Estimated by a model fitted to DFT

At the ML-predicted r2SCAN+rVV10 level, orthorhombic RuAs₂(101) with a tetragonal Cu₂ZnSiTe₄(001) overlayer shows an ideal work of separation of 1.2 J/m^2.
According to ML-predicted r2SCAN+rVV10, tetragonal PrOI(001) with a tetragonal Co₂B(110) overlayer (remark: this method failed a lab check: work of separation) has an ideal work of separation of 0.6 J/m^2.
At the ML-predicted r2SCAN+rVV10 level, tetragonal MgF₂(110) with a trigonal CaI₂(0001) overlayer shows an ideal work of separation of 0.2 J/m^2.
At the ML-predicted r2SCAN+rVV10 level, rhombohedral Ti₅Al₂C₃(0001) with an orthorhombic SrSn(111) overlayer shows an ideal work of separation of 2.3 J/m^2.
According to ML-predicted r2SCAN+rVV10, orthorhombic BaZnF₄(010) with a cubic V₃Si(110) overlayer (remark: this method failed a lab check: work of separation) has an ideal work of separation of 1 J/m^2.
At the ML-predicted r2SCAN+rVV10 level, fcc Th(111) with an oP₁₀-CrB₄(001) overlayer shows an ideal work of separation of 3.7 J/m^2.
According to ML-predicted r2SCAN+rVV10, orthorhombic GeS(100) with a tetragonal GeO₂(101) overlayer has an ideal work of separation of 0.4 J/m^2.
According to ML-predicted r2SCAN+rVV10, tetragonal MnIr(110) with an orthorhombic VB(010) overlayer has an ideal work of separation of 5.3 J/m^2.